{"formula": "monoclinic Zr₅Au₄Zn", "sg": "C2/m", "xc": "ML-r²SCAN", "estimated band gap [eV]": 0.00}
{"formula": "HeB12", "sg": "R-3m", "case": "He migration by the vacancy mechanism, charge: 3, path: the easiest", "xc": "ML-r²SCAN on a learned potential's paths", "migration barrier [eV]": 1.30}
{"formula": "monoclinic Li₃NiBi₈", "sg": "P2₁/c", "xc": "ML-r²SCAN", "shear modulus [GPa]": 10.2}
{"formula": "orthorhombic Ba₂Sr₃La₃Y₈", "sg": "Immm", "xc": "ML-r²SCAN", "shear modulus [GPa]": 14.8}
{"formula": "cubic NbTcTe", "sg": "F4̄3m", "case": "(110)-oriented surface", "xc": "ML-r²SCAN+rVV10", "ionization energy [eV]": 3.98}
{"formula": "iridium(001)–yttrium oxide (110) (bixbyite type) interface", "xc": "ML-r²SCAN+rVV10 with HSE06 band edges", "electron barrier [eV]": 2.71}
{"formula": "Mo3Ni on amorphous HfO2", "xc": "ML-r²SCAN", "remark": "a learned potential made the glass; this method failed a lab check", "effective work function [eV]": 3.95}
{"formula": "rhombohedral Cu₂TcI₆", "sg": "R3̄", "case": "(21̄1̄3)-oriented surface", "xc": "ML-r²SCAN+rVV10", "surface energy [J/m²]": 0.20}
{"formula": "non-crystalline Si–Sr–Ta–O (27.5 at.% Si, 6.3 at.% Sr, 1.4 at.% Ta and 64.8 at.% O)", "xc": "ML-r²SCAN", "remark": "a learned potential made the glass", "formation energy [eV/atom]": -3.00}
{"formula": "NbRuPd2", "sg": "P4/mmm", "xc": "ML-r²SCAN", "estimated band gap [eV]": 0.00}
{"formula": "film of ZrRu on silicon(111)", "xc": "ML-r²SCAN with HSE06 band edges", "remark": "this method failed a lab check", "electron barrier [eV]": 0.34}
{"formula": "tetragonal Sr₃Y₂Zr₃GeP₅", "sg": "P4mm", "case": "(001)-oriented surface", "xc": "ML-RPBE", "adsorption energy of H by RPBE [eV]": -0.05}
{"formula": "Fm3̄m potassium chloride (110)/P2₁/m PbTi₃O₇(001) heterojunction", "xc": "ML-r²SCAN+rVV10 with HSE06 band edges", "valence offset (film less substrate) [eV]": -1.20}
{"formula": "rhombohedral Ti₅Mn₆B₂₀Mo₉", "sg": "R3", "case": "(011̄2)-oriented surface", "xc": "ML-r²SCAN", "surface energy [J/m²]": 2.87}
{"formula": "non-crystalline Si–Sc–O (23.6 at.% Si, 11.6 at.% Sc and 64.7 at.% O)", "xc": "an ML model of a learned potential", "density [g/cm³]": 2.61}
{"formula": "Ni2YGa", "sg": "P21", "case": "(031) surface", "xc": "ML-r²SCAN", "work function [eV]": 3.69}
{"formula": "tetragonal HfTi₂Ga", "sg": "P4/mmm", "xc": "ML-r²SCAN", "phonon-limited resistivity at 300 K [μΩ cm]": 54}
{"formula": "iridium(110)–single-layer molybdenum diselenide interface", "xc": "ML-r²SCAN+rVV10", "unrelaxed work of separation [J/m²]": 1.62}
{"formula": "orthorhombic Ba₂Lu₂Fe₄O₁₁", "sg": "Cmmm", "xc": "ML-r²SCAN+U", "hole mass [m_e]": 1.22}
{"formula": "monoclinic Ca₂PdBr₆", "sg": "P2₁/c", "case": "at 300 K", "xc": "ML-r²SCAN+rVV10", "isotopically pure lattice thermal conductivity [W/(m K)]": 0.60}
{"formula": "non-crystalline P–Si–B–O (15.1 at.% P, 9.3 at.% Si, 7.7 at.% B and 67.9 at.% O)", "xc": "ML-r²SCAN+rVV10", "remark": "a learned potential made the glass", "formation energy [eV/atom]": -2.51}
{"formula": "monoclinic RaAs₂O₆", "sg": "C2/c", "case": "O self-interstitial (Oᵢ), in the growth that favours it most", "xc": "ML-r²SCAN with HSE06 band edges", "remark": "further charges may be stable", "formation energy with Fermi level in mid gap [eV]": 2.92}
{"formula": "P6₃/mmc BaAgP(101̄0)/P4₂/mnm nickel fluoride (100) heterojunction", "xc": "ML-r²SCAN+rVV10 with HSE06 band edges", "valence offset (film less substrate) [eV]": 3.97}
{"formula": "non-crystalline SbTeSe (atomic ratio Sb:Te:Se = 8:19:73)", "xc": "ML-HSE06", "remark": "a learned potential made the glass", "estimated gap without tail states [eV]": 1.55}